Surrogate-model predictions

Calculations on Ni₂B(110) deposited on Pt(100) with surrogate r2SCAN+rVV10 yield a work of separation of 4.35 J/m².
Calculations on Nb₃Sn(100) deposited on NbSb₂(201̄) with surrogate r2SCAN+rVV10 yield a work of separation of 2.61 J/m².
Calculations on Fm-3m Ir(100) on C2/m Sr2Ru3O10(10-1) with surrogate r2SCAN+rVV10 yield a work of separation of 3.45 J/m².
With surrogate r2SCAN+rVV10, we obtain for Ta(100) deposited on Cu(100) a work of separation of 3.65 J/m².
Calculations on P-3m1 Sc2C(01-11) on I-42d CuGaSe2(101) with surrogate r2SCAN+rVV10 (remark: this method failed a lab check: work of separation) yield a work of separation of 1.95 J/m².
Calculations on CaS(100) deposited on Ba₂OTe(001) with surrogate r2SCAN+rVV10 yield a work of separation of 0.34 J/m².
With surrogate r2SCAN+rVV10, we obtain for Zr(0001) deposited on thortveitite-type Sc₂Si₂O₇(110) (remark: this method failed a lab check: a work of adhesion's change between two substrates) a work of separation of 1.62 J/m².
Calculations on TiSi₂(010) (Cmcm) deposited on Pb₂ZrTiO₆(110) [perovskite (100)] with surrogate r2SCAN+rVV10 (remark: this method failed a lab check: work of separation) yield a work of separation of 1.8 J/m².
With surrogate r2SCAN+rVV10, we obtain for hexagonal YSi₂(112̄0) deposited on GaAs(111)A (remark: this method failed a lab check: work of separation) a work of separation of 1.17 J/m².
With surrogate r2SCAN+rVV10, we obtain for Fdd2 PdF4(010) on P3221 SiO2(10-10) a work of separation of 2.62 J/m².
Calculations on Au(100) deposited on TaRu(111) with surrogate r2SCAN+rVV10 yield a work of separation of 3.54 J/m².
Calculations on P-6m2 MoC(10-10) on P63/mmc Tc(10-10) with surrogate r2SCAN+rVV10 yield a work of separation of 5.42 J/m².